| crystal | symmetry | case | theory | remark | result |
|---|---|---|---|---|---|
| LaNdNiSiO$_6$ | No. 2 | - | ML-r²SCAN+U, with HSE06's ε∞ | - | static dielectric constant 17.6 |
| Ta2Tl | R-3m | - | ML-vdW-DF3-opt2 | - | estimated band gap 0.00 eV |
| CaMn3Cl8 | P21 | - | ML-r²SCAN+U | - | formation energy -1.90 eV per atom |
| a-SiO$_2$/a-HfO$_2$ interface with Ho–Zr oxide interlayer (cation ratio 50:50) | - | - | ML-r2SCAN meta-GGA | a learned potential made the glass; this method failed a lab check; the HfO2 is largely crystalline | threshold shift -0.209 V |
| C$_{16}$H$_{12}$F$_3$NO$_3$ | No. 2 | - | ML-r²SCAN+rVV10 | - | bulk modulus 13.3 GPa |
| CsY$_6$Ta$_6$Ge$_3$C$_6$Cl$_6$ | No. 189 | - | ML-r2SCAN meta-GGA | - | bulk modulus 55 GPa |
| Ru(0001)–1L h-BN interface | - | - | ML-r²SCAN+rVV10 with HSE06 band edges | this method failed a lab check | electron barrier 2.88 eV |
| glassy Si$_{0.86}$Sc$_{0.14}$O$_{1.197}$N$_{0.489}$ | - | - | an ML model of a learned potential | - | density 2.67 g/cm³ |
| ordered Zn$_{0.5}$Mg$_{0.5}$Se | No. 33 | V$_{Zn}$, defect formation energy minimized over growth conditions | ML-r²SCAN with HSE06 band edges | further charges may be stable | formation energy with Fermi level in mid gap 1.45 eV |
| glassy Si$_{0.56}$Sc$_{0.27}$Y$_{0.17}$O$_{1.104}$N$_{0.451}$ | - | - | an ML model of a learned potential | - | density 3.44 g/cm³ |
| RhV$_3$Te$_8$ | No. 6 | - | ML-r²SCAN, quasi-harmonic to first order | - | mean linear thermal expansion at 300 K by r2SCAN 14.3 10⁻⁶/K |
| TiVCrC | No. 129 | (001) surface plane | ML-r2SCAN meta-GGA | - | work function 3.90 eV |
| Ba in the Cu matrix (T = 450 K) | - | - | ML-r2SCAN meta-GGA | - | free energy of segregation to grain boundaries -2.33 eV |
| Ga$_5$Ru$_6$Te | No. 71 | (011) surface plane | ML-r2SCAN meta-GGA | - | surface energy 1.68 J/m² |
| Sr$_5$Ga$_5$Sn | No. 81 | - | ML-r2SCAN meta-GGA | - | bulk modulus 36.0 GPa |
| SrLuScCr$_2$O$_7$ | No. 46 | - | ML-r²SCAN+U | - | bulk modulus 167 GPa |